# Estimates from a network trained on simulations for real and hypothetical materials

When SrAg2Ga3 (Cmcm) is calculated with ML-r²SCAN, the ε2^inter(1.25 eV) is 37.8.
We ran ML-r²SCAN on Mo2Cu2ZrLa3 (P-3m1, trigonal) and found that its ε2^inter(1.25 eV) is 38.8.
When AlV4C2 (Cmcm, orthorhombic) is calculated with ML-r²SCAN, the ε2^inter(1.25 eV) is 30.4.
We ran ML-r²SCAN on Ru2ZrSc3 (P4/mmm, tetragonal) and found that its ε2^inter(1.25 eV) is 22.2.
We ran ML-r²SCAN on Y6C2PTe3 (C2/m, monoclinic) and found that its ε2^inter(1.25 eV) is 0.77.
We ran ML-r²SCAN on MgZr6U6Ta5Si (P21/m) and found that its ε2^inter(1.25 eV) is 45.1.
When CoPd6V (P4/mmm, tetragonal) is calculated with ML-r²SCAN, the ε2^inter(1.25 eV) is 53.4.
When Sc3SnSe2S2 (P3m1) is calculated with ML-r²SCAN, the ε2^inter(1.25 eV) is 11.3.
When GaV2Cr (P4/mmm, tetragonal) is calculated with ML-r²SCAN, the ε2^inter(1.25 eV) is 26.4.
When Ir4Pd3Ca2Ge (I4/m, tetragonal) is calculated with ML-r²SCAN, the ε2^inter(1.25 eV) is 37.2.
We ran ML-r²SCAN on CuCo2Gd2 (Immm, orthorhombic) and found that its ε2^inter(1.25 eV) is 29.4.
We ran ML-r²SCAN on Sn2MgLa (I-42m, tetragonal) and found that its ε2^inter(1.25 eV) is 31.3.
We ran ML-r²SCAN on La3ScZn4 (R-3m) and found that its ε2^inter(1.25 eV) is 30.1.
When In2NbAl (P4/mmm, tetragonal) is calculated with ML-r²SCAN, the ε2^inter(1.25 eV) is 19.2.
When Pd14TiHf (Cmmm, orthorhombic) is calculated with ML-r²SCAN, the ε2^inter(1.25 eV) is 39.9.
When Ir3Sr2Te2 (C2/m, monoclinic) is calculated with ML-r²SCAN, the ε2^inter(1.25 eV) is 12.2.
We ran ML-r²SCAN on Rh12Co2Fe14La3Ca9 (P3m1, trigonal) and found that its ε2^inter(1.25 eV) is 28.5.
When Au2BaSbP (C2, monoclinic) is calculated with ML-r²SCAN, the ε2^inter(1.25 eV) is 14.1.
We ran ML-r2SCAN+rVV10 on BaRhBi2 (Cmcm) and found that its ε2^inter(1.25 eV) is 20.1.
When Sn2Nb12GeSb (Fm-3, cubic) is calculated with ML-r²SCAN, the ε2^inter(1.25 eV) is 35.2.
When Er2Zn8GePt (P-1, triclinic) is calculated with ML-r²SCAN, the ε2^inter(1.25 eV) is 33.9.
We ran ML-r²SCAN on SrMgPt2Ga (I-4m2) and found that its ε2^inter(1.25 eV) is 20.5.
We ran ML-r²SCAN on Au4Cr2Zn6Ti3Lu (P4/mmm, tetragonal) and found that its ε2^inter(1.25 eV) is 31.6.
We ran ML-r²SCAN on SnLaSi (Pmmm, orthorhombic) and found that its ε2^inter(1.25 eV) is 27.5.
We ran ML-r²SCAN on Ba2Ra6YPt9 (P4mm) and found that its ε2^inter(1.25 eV) is 9.3.
When HfTi2Bi (P4/mmm) is calculated with ML-r²SCAN, the ε2^inter(1.25 eV) is 29.0.
We ran ML-r²SCAN on GaZn4Pt5 (Pmmm, orthorhombic) and found that its ε2^inter(1.25 eV) is 15.0.
We ran ML-r²SCAN on AgSc2YO (P4/mmm, tetragonal) and found that its ε2^inter(1.25 eV) is 19.5.
When ZrLa6Ga2 (P-3m1) is calculated with ML-r²SCAN, the ε2^inter(1.25 eV) is 44.2.
We ran ML-r²SCAN on Co12GeB5 (Immm, orthorhombic) and found that its ε2^inter(1.25 eV) is 37.8.
We ran ML-r²SCAN on Ca7YAg13F40 (C2221) and found that its ε2^inter(1.25 eV) is 1.56.
We ran ML-r²SCAN on Ca2RuPtSn4 (Amm2) and found that its ε2^inter(1.25 eV) is 19.4.